These calculated values have been blurred a little, so none is exact

monoclinic HfO2, single F atom replacing O and the Nb-on-Hf substitution on neighbouring sites / approximate HSE06 / binding energy, neutral complex from neutral partners: 1.41 eV